Compound & Space group & System & Theory & Remark & Result \\
\hline
Mg3Cd2Ag10Sn5Se20 & Pmc21 & - & ML-hybrid DFT (HSE06) & - & ion-clamped dielectric constant 6.77 \\
Ta & P6_3/mmc, No. 194 & dilute Zr dopant & ML-DFT (r2SCAN) & - & enthalpy of dissolution of the solute from its elemental form 0.47 eV \\
La2ZnIn6HgO14 & P1, No. 1 & - & ML-DFT (r2SCAN) & - & ion-clamped dielectric constant (r²SCAN) 4.62 \\
Ba4YBi2NbO12 & P2/m, No. 10 & - & ML-DFT (r2SCAN) & - & average lattice thermal conductivity κ_L at 300 K without isotope scattering (Boltzmann transport equation, r2SCAN) 1.52 W/m·K \\
Sn-doped Ag at 900 K & - & - & ML-DFT (r2SCAN) & - & grain boundary segregation free energy -0.13 eV \\
Ga2S3 & I41/amd & Cl on S's site, in the growth that favours it most & ML-r2SCAN with HSE06 band edges & further charges may be stable & midgap formation energy -0.24 eV \\
Bi4SeS5 & C2/m & (001) surface, from the bulk band edges & ML-DFT (r2SCAN) & - & IP 5.96 eV \\
Na4Ac3NpS8 & R-3m, No. 166 & S-on-Na antisite, defect formation energy minimized over growth conditions & ML-r2SCAN+rVV10 with HSE06 band edges & further charges may be stable & midgap formation energy 1.57 eV \\
GaRh3Al4 & P4/mmm & - & ML-DFT (r2SCAN) & - & formation energy from the elements -0.86 eV atom⁻¹ \\
WMo & Cmmm, No. 65 & neutral missing W atom, tungsten chemical potential at its upper limit & ML-DFT (r2SCAN) & - & ΔE_f 3.31 eV \\
S14Au18 & P2_1/c, No. 14 & - & ML-r2SCAN+rVV10 & - & estimated E_g 0.00 eV \\
V2Ga5 on AlGaSb2(110) & - & - & ML-r2SCAN with HSE06 band edges & this method failed a lab check & Schottky barrier to the conduction band 0.48 eV \\
Mg2BN2Br & C2/c, No. 15 & - & ML-hybrid DFT (HSE06) & - & estimated E_g 4.39 eV \\
Mo2B (101) covered by Ir (001) & - & - & ML-r2SCAN+rVV10 & this method failed a lab check & work of separation 5.75 J/m² \\
C9H18B10 & P-1 & - & ML-r2SCAN+rVV10 & - & hole effective mass m_p* 13.8 m₀ \\
Al & P63/mmc & (10-11) surface & an ML model of the study of adsorption in HSE06 (starting from r2SCAN's structures) & - & CO adsorption energy (HSE06) -0.65 eV \\
Tm2VSi2 & Immm, No. 71 & (110) facet & ML-DFT (r2SCAN) & - & vacuum work function 3.43 eV \\
Ca6Y11Sc3Cu6Ir5 & P4/mmm, No. 123 & - & ML-DFT (r2SCAN) & - & bulk modulus B_0 53 GPa \\
Ca-ended CaZrO3 (010) covered by Ga (010) & - & - & ML-r2SCAN+rVV10 & this method failed a lab check & work of separation 1.01 J/m² \\
HgBa7Zn56O64 & Cm, No. 8 & - & ML-hybrid DFT (HSE06) & - & estimated E_g 2.53 eV \\
BaAu2GaGe & P4/nmm, No. 129 & - & ML-DFT (r2SCAN) & - & plasma energy ħω_p 4.57 eV \\
Na3GeTeSe2 & P2_1/c, No. 14 & - & ML-r2SCAN+rVV10 & - & electron effective mass 0.66 m₀ \\
Sc5Pb3/InP (110) & - & - & ML-DFT (r2SCAN) & - & specific interfacial energy -1.22 J/m² \\
Mg3Cd3Be2S8 & R3m & (11-20) surface & ML-r2SCAN+rVV10 & - & surface energy γ 0.64 J/m² \\